Machine-learning estimates, not calculations

ML-estimated r2SCAN run on SiC [P63mc], Bi hopping via vacancies, 4H, on C's site, paired with a vacancy of C, charge +1 finished: migration barrier = 6.15 eV
ML-predicted HSE06 run on wurtzite AlN, nearest-neighbour configuration of Ag substituting for Al and a single Zn atom replacing Al finished: binding energy in the neutral charge state = 0.33 eV
estimated HSE06 run on polar orthorhombic HfO2, Co atom at an interstitial site beside Al at a Hf site (remark: shallow levels aren't counted) finished: (0/-1) level measured from the valence band maximum = 4.58 eV
surrogate HSE06 run on alpha-quartz SiO2 [P3221], nearest-neighbour configuration of one H atom in an interstitial position and a vacant Si site finished: Fermi-level-dependent binding energy at the valence band's top = 1.47 eV